Crystal & Symmetry & Functional & Shear modulus [GPa] \\
\hline
Ba2Bi2O2Se3 & C2/m & ML-r2SCAN+rVV10 & 24 \\